Calculated results with some random noise added

Q: What does approximate r²SCAN give for Sn interstitial migration in bixbyite Y₂O₃ (Ia3̄, cubic) (net charge +4)?
A: The migration barrier (in all three dimensions) is 2.19 eV.

Q: What does approximate HSE06 give for diffusion of Se-site S via Se vacancies in zincblende ZnSe (F4̄3m, cubic) (net charge 0)?
A: The migration barrier (in all three dimensions) is 1.9 eV.

Task: estimate the approximate r²SCAN result for vanadium interstitial migration in rhombohedral YOF (R3̄m, rhombohedral) (doubly positive, unpaired electrons: 3) (remark: r2SCAN's barrier changed by +0.32 eV from the smaller supercell to the larger, so it may not be converged in the cell's size; In r2SCAN the search met a form with two or more host atoms on other elements' sites, 3.3 eV under the path's top).
Answer: migration barrier (in all three dimensions) 4.05 eV

Task: estimate the approximate r²SCAN result for diffusion of N-site F via N vacancies in wurtzite GaN (P6₃mc, hexagonal) (triply positive) (remark: The guest and the vacancy have formal charges of one sign, so they may repel, and be kept together only by the definition).
Answer: migration barrier (within the (0 0 1) plane) 3.15 eV

Task: estimate the approximate r²SCAN result for P migration by the interstitial mechanism in Si3N4 (P63/m) (β-phase, charge +1).
Answer: migration barrier (along [0 0 1]) 0.47 eV

Q: What does approximate r²SCAN give for diffusion of Sn-site La via Sn vacancies in rutile SnO₂ (P4₂/mnm, tetragonal) (net charge -5) (remark: The guest and the vacancy have formal charges of one sign, so they may repel, and be kept together only by the definition)?
A: The migration barrier (along [0 0 1]) is 3.46 eV.

Q: What does approximate HSE06 give for Li interstitial migration in α-quartz GeO₂ (P3₁21, trigonal) (singly positive)?
A: The migration barrier (along [0 0 1]) is 0.09 eV.

Q: What does approximate r²SCAN give for diffusion of Cd-site Ti via Cd vacancies in zincblende CdTe (F4̄3m, cubic) (net charge 0)?
A: The migration barrier (in all three dimensions) is 1.1 eV.

Task: estimate the approximate HSE06 result for S interstitial migration in orthorhombic Si₂N₂O (Cmc2₁, orthorhombic) (doubly negative).
Answer: migration barrier (along [0 0 1]) 0.92 eV